Task: estimate the ML-r2SCAN and r2SCAN+rVV10 result for AgKS in Cmcm.
Answer: static relative permittivity 6.8

Task: estimate the ML-r²SCAN result for LuKGeO4 in Pnma (remark: without LO-TO splitting).
Answer: highest Γ-point phonon frequency 848 cm^-1

Task: estimate the ML-HSE result for Sr6AlFeB6O18 in R-3.
Answer: high-frequency relative permittivity 3.07

Q: What does ML-r²SCAN give for the (010) surface of Na4SnO3 in Cc (from the bulk band edges)?
A: The ionization potential is 3.17 eV.

Q: What does ML-r2SCAN+U+rVV10 give for MnMgNa2Cl6 in R3?
A: The estimated E_gap is 4.59 eV.

Task: estimate the ML-GGA-PBEsol result for Rh15Ru8IrPt7Si in Cm.
Answer: B_0 313 GPa

Q: What does ML-r2SCAN+rVV10 give for amorphous Si90Y10 oxynitride with 50% N (remark: a learned potential made the glass)?
A: The elastic modulus is 153 GPa.

Q: What does ML-r²SCAN give for In2K2SiS6 in Cc?
A: The optical dielectric constant calculated with r2SCAN is 4.15.

Task: estimate the ML-r2SCAN with HSE06's shift result for non-crystalline Ge–Sb–Te (13 at.% Ge, 42 at.% Sb and 45 at.% Te) (remark: a learned potential made the glass; this method failed a lab check).
Answer: estimated optical band gap E_g from the Tauc plot 0.44 eV

Task: estimate the ML-r2SCAN+rVV10 result for a dilute Fe impurity in Sb in R-3m.
Answer: solution energy E_sol (elemental solute reference) 1.74 eV

Task: estimate the ML model of a dielectric-dependent hybrid+SOC result for the strontium titanate/calcium hafnate heterojunction on a (001) NdGaO3 substrate (remark: this method failed a lab check).
Answer: valence-band edge of the first layer above that of the second layer 0.59 eV

Q: What does ML-r²SCAN give for Tc3H in P63/mmc?
A: The B_0 is 319 GPa.

Q: What does ML-r²SCAN give for WMg3N4 in Pmn21?
A: The static relative permittivity is 8.8.

Q: What does ML-r2SCAN+rVV10 give for Rb3CsCdCl6 in R-3c?
A: The effective hole mass is 11.1 mₑ.

Q: What does ML-r2SCAN with HSE06 band edges give for Ni2In on an InAlAs2 (110) substrate (remark: this method failed a lab check)?
A: The electron injection barrier is 0.58 eV.

Q: What does ML-r²SCAN give for Ca8La3Nb7N20 in P-4m2 (at 300 K)?
A: The lattice thermal conductivity κ_l in the absence of isotopic disorder is 3.18 W m-1 K-1.

Task: estimate the ML-r2SCAN+rVV10 with HSE06 band edges result for monolayer GeS on TaS2 (remark: this method failed a lab check).
Answer: electron injection barrier 2.23 eV

Task: estimate the ML-r2SCAN+rVV10 result for a dilute Ba impurity in Bi in R-3m.
Answer: solution energy E_sol (elemental solute reference) -1.31 eV

Task: estimate the ML-r2SCAN+rVV10 result for single-layer tungsten disulfide supported on Td-MoTe2.
Answer: unrelaxed W_sep 0.26 J m-2

Q: What does ML-r2SCAN+rVV10 give for TlIn26P27 in F-43m?
A: The estimated E_gap is 0.98 eV.

Task: estimate the ML-DD-RSH-CAM result for the Al_{O} defect in Ag2SiO3 in P212121 (remark: further charges may be stable).
Answer: charge-state transition level (0/-1) referenced to the VBM 2.49 eV

Task: estimate the ML-r2SCAN+rVV10 result for perovskite gadolinium scandate (110) grown on rhombohedral lithium tantalate (11-20) (remark: this method failed a lab check).
Answer: work of separation per unit area 2.73 J m-2

Task: estimate the ML-HSE result for interstitial Al in BaAl2O4 in I41/a (remark: further charges may be stable).
Answer: charge-state transition level (+1/0) referenced to the VBM 5.53 eV

Q: What does ML-HSE give for Ti3RaBa12O19 in I-42d?
A: The high-frequency relative permittivity is 3.57.